monolayer ZrS3 on Cd(10-10) | ML-r²SCAN+rVV10 | unrelaxed separation energy per unit area 0.40 J/m2
amorphous Si14Se68S18 | ML-DFT-HSE06 (remark: a learned potential made the glass) | estimated E_g (without band tails) 2.54 eV
magnesium lutetium chromium sulfide Mg₂LuCr₃S₈ (R-3m) | ML-DFT-r2SCAN | hole effective mass 2.85 m0
AgTi4(PO4)6 (P-1) | ML-DFT-HSE06 | estimated bandgap 1.38 eV
film of Cd (0001) on SrF₂ (110) (fluorite type) | ML-r²SCAN+rVV10 with HSE06 band edges | Φ_Bn 3.66 eV
P (010) [Cmce]/Y₂S₃ (10-1) [P2₁/m] junction | ML-r²SCAN+rVV10 (remark: this method failed a lab check) | work of interfacial separation 0.35 J/m2
copper gallium oxide CuGaO₂ (R-3m), interstitial H atom, under the most favorable growth conditions for the defect | ML-r²SCAN with HSE06 band edges (remark: further charges may be stable) | E_form (E_F at midgap) 1.70 eV
bilayer FeOCl | ML-r²SCAN+rVV10 (remark: this method failed a lab check) | interlayer separation energy 0.222 J/m2